crystal, space group, method, plasma energy ħω_p [eV]
AuInNi2, R-3m, ML-r2SCAN meta-GGA, 5.3
ScPd6Cu, Fm-3m, ML-r2SCAN meta-GGA, 4.8